Estimates, from a fitted model

Columns: ML-estimated formation enthalpy [eV/atom]; ML-estimated Debye temperature Θ_D [K]; ML-estimated thermal conductivity [W m⁻¹ K⁻¹]; ML-estimated melting point [K]
Mg3PdNi2 | -0.34 347 104 1200
LaSBr | -2.46 224 1.09 1500
Rh2NiGe | -0.41 313 15.7 1600
Ta3Ag5O10 | -1.86 231 1.49 1400
Cs8RbCd2BH16 | -0.30 155 0.68 630
PdTe3 | -0.25 199 15.4 920
NaCs2Br3 | -2.02 146 0.56 820
AlK3H6 | -0.32 378 2.48 800
Ga2Cr | -0.12 330 12.1 1000
Tm2Ge2S7 | -1.29 267 1.69 1300
NiCu2SrTe4 | -0.55 188 7.5 1100
Ba2NiO2 | -2.13 253 1.40 1500
monoclinic ZrAu (Cm) | -0.58 262 34.5 1900
Tl2NaBrCl2O11 | -0.44 209 0.89 580
Al3Au (I4/mmm) | -0.30 321 53 1100
Os2AgSn (Fm-3m) | 0.25 253 23.3 1700